{"compound": "SbAsSe4", "space_group": "P1", "method": "ML-r2SCAN+rVV10 and r2SCAN", "effective mass of the hole polaron [m_0]": 1.11}
{"compound": "CaCN2", "space_group": "I-4m2", "method": "ML-r2SCAN meta-GGA", "effective mass of the hole polaron [m_0]": 3.00}
{"compound": "Ba3YRhO6", "space_group": "R-3c", "method": "ML-r2SCAN+rVV10 and r2SCAN", "effective mass of the hole polaron [m_0]": 8.5}
{"compound": "Zn3GaInSe6", "space_group": "R3", "method": "ML-r2SCAN meta-GGA", "effective mass of the hole polaron [m_0]": 1.15}
{"compound": "LuGa2N3", "space_group": "Cmc21", "method": "ML-r2SCAN meta-GGA", "effective mass of the hole polaron [m_0]": 2.09}
{"compound": "RaCa2Sb2", "space_group": "P-3m1", "method": "ML-r2SCAN+rVV10 and r2SCAN", "effective mass of the hole polaron [m_0]": 1.65}
{"compound": "K2Se2", "space_group": "P-62m", "method": "ML-r2SCAN+rVV10 and r2SCAN", "effective mass of the hole polaron [m_0]": 4.5}
{"compound": "CaCuScSe3", "space_group": "R-3m", "method": "ML-r2SCAN meta-GGA", "effective mass of the hole polaron [m_0]": 0.65}
{"compound": "AgIn3P2S2", "space_group": "P-4m2", "method": "ML-r2SCAN+rVV10 and r2SCAN", "effective mass of the hole polaron [m_0]": 0.77}
{"compound": "Sr2Sn2AsP3", "space_group": "C2", "method": "ML-r2SCAN+rVV10 and r2SCAN", "effective mass of the hole polaron [m_0]": 0.325}
{"compound": "CuAl4BiS8", "space_group": "F-43m", "method": "ML-r2SCAN meta-GGA", "effective mass of the hole polaron [m_0]": 1.37}
{"compound": "Cs2Bi8Te3Mo2Se16", "space_group": "R-3m", "method": "ML-r2SCAN+rVV10 and r2SCAN", "effective mass of the hole polaron [m_0]": 1.19}